# Estimates from a network trained on simulations for materials that may not exist (not first-principles results)

1. hexagonal CaSi12RuPt9 in P6_3mc: ML-r²SCAN size of the spin polarisation at Fermi level 3.9 %